Within ML-DFT (PBEsol), Co4Ga3Sb17 in I4mm is found to have a ρ(300 K) of 59 uOhm cm. V6CrRu in Pm-3 was studied in ML-DFT (PBEsol), where its ρ(300 K) equals 29.3 uOhm cm. Within ML-r2SCAN meta-GGA, ZnSn7 in P-43m is found to have a ρ(300 K) of 34.4 uOhm cm. Within ML-DFT (PBEsol), CaRu2AsP in I4mm is found to have a ρ(300 K) of 19.1 uOhm cm. PdZn5 in P-62m was studied in ML-PBEsol + spin-orbit coupling, where its ρ(300 K) equals 7.3 uOhm cm. Pt3ZnY in R-3m was studied in ML-r2SCAN meta-GGA, where its ρ(300 K) equals 36.6 uOhm cm. Cs5Nd9Sm6Hf4Sc6 in P4/n was studied in ML-r2SCAN meta-GGA, where its ρ(300 K) equals 154 uOhm cm. Within ML-r2SCAN meta-GGA, Sc2GeSe in R-3m is found to have a ρ(300 K) of 24.0 uOhm cm. V2NH2 in P-3m1 was studied in ML-r2SCAN meta-GGA, where its ρ(300 K) equals 17.8 uOhm cm. Mn2Pd5Zn in Cmmm was studied in ML-r2SCAN meta-GGA, where its ρ(300 K) equals 9.6 uOhm cm. LaPt2B2C in I4/mmm was studied in ML-r2SCAN meta-GGA, where its ρ(300 K) equals 31.5 uOhm cm. Within ML-PBEsol + spin-orbit coupling, Li23PdTe12 in P-1 is found to have a ρ(300 K) of 91 uOhm cm.